Surrogate-model predictions

ML-estimated r2SCAN+rVV10 run on cubic Ir(100) grown on orthorhombic AgCuS(100) (remark: this method failed a lab check: work of separation) finished: work of separation = 2.78 J/m^2
ML-estimated r2SCAN+rVV10 run on Pnma Ir2Si(010) on Pnma GdAlO3(001) (remark: this method failed a lab check: work of separation) finished: work of separation = 1.82 J/m^2
ML-estimated r2SCAN+rVV10 run on tetragonal TaP(001) grown on tetragonal ZrSiS(001) finished: work of separation = 2.58 J/m^2
ML-estimated r2SCAN+rVV10 run on orthorhombic Rb2ZnCl4(010) grown on rhombohedral KTbS2(10-11) finished: work of separation = 0.38 J/m^2
ML-estimated r2SCAN+rVV10 run on TaN(10-10) [P-6m2] grown on bcc V(110) finished: work of separation = 4.72 J/m^2
ML-estimated r2SCAN+rVV10 run on bcc Mo(100) grown on tetragonal BAsO4(100) (remark: this method failed a lab check: work of separation) finished: work of separation = 2.94 J/m^2
ML-estimated r2SCAN+rVV10 run on cubic ZnSe(100) grown on orthorhombic SrZrO3(010) finished: work of separation = 1.19 J/m^2
ML-estimated r2SCAN+rVV10 run on trigonal Ni2In3(01-11) grown on hexagonal Cr2AlC(10-10) finished: work of separation = 1.82 J/m^2
ML-estimated r2SCAN+rVV10 run on orthorhombic Rb2Se3(010) grown on tetragonal PtS(101) finished: work of separation = 0.6 J/m^2
ML-estimated r2SCAN+rVV10 run on MAX-phase Zr2InN(0001) grown on orthorhombic SrSnO3(001) (remark: this method failed a lab check: work of separation) finished: work of separation = 4.53 J/m^2
ML-estimated r2SCAN+rVV10 run on defect chalcopyrite ZnIn2Se4(100) grown on tetragonal K2MgH4(001) finished: work of separation = 0.2 J/m^2
ML-estimated r2SCAN+rVV10 run on hexagonal AlB2(0001) grown on trigonal MgBr2(0001) (remark: this method failed a lab check: work of separation) finished: work of separation = 0.24 J/m^2